Calculated results with some random noise added

With approximate HSE06, we obtain for vanadium (V, which isn't a vacancy) on Si's site next to a vacancy of Si in 4H-SiC (P63mc) (remark: vanadium_Si–v_Si(-4) may not be converged; vanadium_Si–v_Si can rearrange into a lower defect; v_Si can rearrange into a lower defect) a binding energy (positive if they attract) (vanadium_Si(-1) + v_Si(-3) → vanadium_Si–v_Si(-4)) of -0.27 eV.